Machine-learning estimates for real and hypothetical materials (not calculations).

tantalum vanadium nitride TaVN (P$\bar{6}$2m) / ML-r2SCAN / highest plasma frequency 3.1 eV
Cs$_{2}$TaI$_{2}$Cl$_{4}$ (I4/mmm) / ML-r2SCAN+rVV10 shifted to the HSE06 gap / refractive index at 589 nm 1.9
cesium lithium palladium oxide CsLiPdO$_{4}$ (P31c) / ML-r2SCAN shifted to the HSE06 gap / birefringence at 589 nm 0.4
amorphous Al85La11Ge4 oxynitride with 22% N / ML-r2SCAN+rVV10 (remark: a learned potential made the glass) / mean coordination of the cations 4.6
Zr32Ga24Cu7Ni (Pmm2) / ML-r2SCAN / interband ε2 (2 eV) 18
strontium bismuth arsenide Sr$_{4}$Bi$_{2}$As (I$\bar{4}$2d) / ML-r2SCAN+rVV10 / daylight through a 10 nm film 62 %
TaTi$_{2}$V$_{6}$Cu$_{3}$ intermetallic (Pmm2) / ML-r2SCAN / rms Fermi velocity 1.7 ×10⁵ m/s
P6$_{3}$mc CdS(11$\bar{2}$0)/Cmcm InPO$_{4}$(011) junction, fit 2 / ML-r2SCAN+rVV10 / interface dipole -0.9 eV